Estimates, from a fitted model

We note that Ag2ZnGeSe3.2S0.8 has an ML-estimated thermal conductivity of 0.50 W m⁻¹ K⁻¹.
Key facts about Na2WS2O10
• ML-estimated thermal conductivity: 0.069 W/(cm K)
> what's the room-temperature ML-estimated thermal conductivity of CaH2Br2O7?
0.0097 W/(cm K)
SrGa2Si2 (room temperature) — ML-estimated thermal conductivity: 0.0383 W/(cm K)